## NaNbO3/SrZrO3 heterostructure grown on NdGaO3(001)
an ML model of a dielectric-dependent hybrid+SOC results
remark: this method failed a lab check
electron barrier from the first layer into the second: 2.16 eV

## SrB2O3F2 (P31m)
ML-r2SCAN+rVV10 results
shear modulus: 56 GPa

## ScAu/ZnO (10-10) contact
ML-r2SCAN with HSE06 band edges results
remark: this method failed a lab check
electron barrier: -0.30 eV

## Sr3La on amorphous ZrO2
ML-DFT-r2SCAN results
remark: a learned potential made the glass
unrelaxed work of separation: 3.42 J/m²

## K6Tl2YTe4F23 (C2/m)
ML-r2SCAN+rVV10 results
formation energy: -2.71 eV/atom

## CuBSeS (Cc), Be_B defect
ML-r2SCAN with HSE06 band edges results
remark: further charges may be stable
transition level above valence band (0/-1): 0.05 eV

## AgCdCl4 (C2/c)
ML-r2SCAN+U+rVV10 results
mean electron effective mass: 10.3 m_e

## Ta0.51La0.27K0.22O1.79 glass
ML-r2SCAN with HSE06's shift results
remark: a learned potential made the glass; this method failed a lab check
estimated Tauc gap: 5.06 eV

## PbZrxTi1−xO3 (x = 0.5)/PbSnO3 heterostructure grown on Sr0.5Pb0.5Hf0.75Sn0.25O3(001)
an ML model of a dielectric-dependent hybrid+SOC results
remark: this method failed a lab check
electron barrier from the first layer into the second: -0.45 eV

## LaTe/GaAs (100) contact
ML-r2SCAN with HSE06 band edges results
remark: this method failed a lab check
electron barrier: 0.60 eV

## KPd2RhSe6 (P-31m)
ML-DFT-HSE06 results
estimated band gap: 1.10 eV

## LiV3O8 (P21/m), (100) surface
ML-DFT-r2SCAN results
ionization energy: 8.29 eV